Machine-learning estimates, not calculations

Formula & Theory & Remark & Result \\
\hline
hexagonal HfB₂(0001) with a rock-salt HoS(100) overlayer & ML-estimated r2SCAN+rVV10 & - & work of separation (WoS) 2.47 J m⁻² \\
rhombohedral KTbS₂(10-14) with a rhombohedral RbIO₃(11-20) overlayer & ML-estimated r2SCAN+rVV10 & - & work of separation (WoS) 0.44 J m⁻² \\
cubic ScF₃(110) with a tetragonal CuInSe₂(110) overlayer & ML-estimated r2SCAN+rVV10 & - & work of separation (WoS) 0.84 J m⁻² \\
hexagonal SrAg₅(10-10) with a cubic ZrN(100) overlayer & ML-estimated r2SCAN+rVV10 & - & work of separation (WoS) 1.51 J m⁻² \\
cubic Co₂MnGa(100) with a bcc Cs(100) overlayer & ML-estimated r2SCAN+rVV10 & - & work of separation (WoS) 1.13 J m⁻² \\
Os(0001) deposited on scheelite-type LiYF₄(112) & ML-estimated r2SCAN+rVV10 & this method failed a lab check: a work of adhesion's change between two substrates & interfacial cleavage energy 0.66 J m⁻² \\
β-Mn-type Mo₃Al₂C(100) with a tetragonal Nb₄N₅(001) overlayer & ML-estimated r2SCAN+rVV10 & - & work of separation (WoS) 3.6 J m⁻² \\
Pm-3m TbZn(100) on C2/m ZnV2O6(001) & ML-estimated r2SCAN+rVV10 & this method failed a lab check: work of separation & work of separation (WoS) 3.36 J m⁻² \\
orthorhombic ZnSiN₂(010) with a cubic HfO₂(110) overlayer & ML-estimated r2SCAN+rVV10 & - & work of separation (WoS) 2.16 J m⁻² \\
CsCl-type HoHg(100) with a tetragonal Sn(110) overlayer & ML-estimated r2SCAN+rVV10 & - & work of separation (WoS) 2.42 J m⁻² \\
Fddd SrN6(001) on I-4 InPS4(100) & ML-estimated r2SCAN+rVV10 & - & work of separation (WoS) 0.22 J m⁻² \\
C15 YRh₂(110) with a cubic ZrN(100) overlayer & ML-estimated r2SCAN+rVV10 & - & work of separation (WoS) 2.8 J m⁻² \\
P63/mcm Zr5Si3(0001) on P63/mcm Sc5Ge3(0001) & ML-estimated r2SCAN+rVV10 & - & work of separation (WoS) 3.56 J m⁻² \\
P-6m2 ZrTe(10-11) on Fm-3m Pt(100) & ML-estimated r2SCAN+rVV10 & - & work of separation (WoS) 4.13 J m⁻² \\
hexagonal InN(11-20) with a cubic Mg₃NF₃(100) overlayer & ML-estimated r2SCAN+rVV10 & - & work of separation (WoS) 1.51 J m⁻² \\
monoclinic Al₂O₃(100) with a hcp Os(10-10) overlayer & ML-estimated r2SCAN+rVV10 & this method failed a lab check: work of separation & work of separation (WoS) 1.09 J m⁻² \\
P-62m Pt2Ge(11-21) on C2/c Nb2O5(100) & ML-estimated r2SCAN+rVV10 & this method failed a lab check: work of separation & work of separation (WoS) 0.96 J m⁻² \\
hexagonal TaS₂(0001) with a cubic YPt₃(100) overlayer & ML-estimated r2SCAN+rVV10 & - & work of separation (WoS) 1.86 J m⁻² \\
rhombohedral MoS₂(0001) with a cubic ZrRh₃(110) overlayer & ML-estimated r2SCAN+rVV10 & this method failed a lab check: work of separation & work of separation (WoS) 1.87 J m⁻² \\
I41/amd MoB(001) on R-3m TlBiS2(10-11) & ML-estimated r2SCAN+rVV10 & this method failed a lab check: work of separation & work of separation (WoS) 1.09 J m⁻² \\
Na(110) deposited on fluorite-type ThO₂(111) & ML-estimated r2SCAN+rVV10 & this method failed a lab check: a work of adhesion's change between two substrates & interfacial cleavage energy 0.37 J m⁻² \\
I41/amd Mo2N(001) on Cmcm CaSO4(010) & ML-estimated r2SCAN+rVV10 & this method failed a lab check: work of separation & work of separation (WoS) 0.91 J m⁻² \\
rhombohedral AgScO₂(0001) with a rhombohedral B₁₃C₂(0001) overlayer & ML-estimated r2SCAN+rVV10 & this method failed a lab check: work of separation & work of separation (WoS) 2.19 J m⁻² \\
I41/amd HfSiO4(101) on R-3m CuRhO2(01-12) & ML-estimated r2SCAN+rVV10 & - & work of separation (WoS) 1.39 J m⁻² \\
P63/mmc NbSe2(0001) on Immm K2PtS2(011) & ML-estimated r2SCAN+rVV10 & this method failed a lab check: work of separation & work of separation (WoS) 0.5 J m⁻² \\
cubic Rb₃AuO(110) with a monoclinic Bi₂O₃(10-1) overlayer & ML-estimated r2SCAN+rVV10 & - & work of separation (WoS) 0.81 J m⁻² \\
L12 ScRh₃(110) with a hexagonal LaZn₅(0001) overlayer & ML-estimated r2SCAN+rVV10 & - & work of separation (WoS) 3.81 J m⁻² \\
orthorhombic NiSi(011) with an orthorhombic NbB(010) overlayer & ML-estimated r2SCAN+rVV10 & - & work of separation (WoS) 4.29 J m⁻² \\
tetragonal AgInS₂(110) with a cubic CsPbCl₃(110) overlayer & ML-estimated r2SCAN+rVV10 & - & work of separation (WoS) 0.38 J m⁻² \\
Pm-3m Cu3Au(110) on I4/mcm CoSn2(100) & ML-estimated r2SCAN+rVV10 & - & work of separation (WoS) 2.16 J m⁻² \\
I4/mmm Pt2Si(100) on F-43m BN(110) & ML-estimated r2SCAN+rVV10 & this method failed a lab check: work of separation & work of separation (WoS) 1 J m⁻² \\
pyrite-type RuTe₂(110) with a zinc-blende AlSb(110) overlayer & ML-estimated r2SCAN+rVV10 & - & work of separation (WoS) 1.19 J m⁻² \\